Ag2MgSnTe4 (I-42m, #121), (101) surface plane by ML-r²SCAN+rVV10 → ionization potential 5.44 eV
GdB3 (Pm-3m), (111) surface by an ML model of the study of adsorption in HSE06+D4 (starting from r²SCAN's structures) → adsorption energy of O by HSE06+D4 -2.26 eV
BiZn2S4 (Imma, #74), (011) surface plane by ML-r²SCAN+rVV10 → surface energy 0.41 J/m²
R-3m Tl2O(0001) on P63/mmc MoSe2(0001) by ML-r²SCAN+rVV10 (remark: this method failed a lab check) → work of separation 0.31 J/m²
SrMg2S3 (P-3m1), Li on Mg's site, in the growth that favours it most by ML-r²SCAN with HSE06 band edges (remark: further charges may be stable) → formation energy with Fermi level in mid gap -0.40 eV
TlPbI2Cl (Cmcm, #63), (010) surface plane, from the bulk band edges by ML-r²SCAN+rVV10 → ionization potential 5.82 eV
amorphous Si53Hf47 oxynitride with 24% N by ML-r²SCAN+rVV10 (remark: a learned potential made the glass) → Young's modulus 122 GPa
Ge0.17Si0.17Te0.27S0.39 glass by an ML model of a learned potential → density 3.27 g/cm³
FrZnF3 (Pm-3m) by ML-HSE → predicted band gap 5.96 eV
Mn5Si3-type Y5Si3 (0001) on top of cubic Nb3Ge (111) by ML-r²SCAN+rVV10 (remark: this method failed a lab check) → work of separation 3.45 J/m²
bcc Nb, Mn at infinite dilution by ML-r²SCAN → heat of solution from its element 0.19 eV
Na2CaCl4 (Pbam, #55) by ML-r²SCAN → static dielectric constant 6.9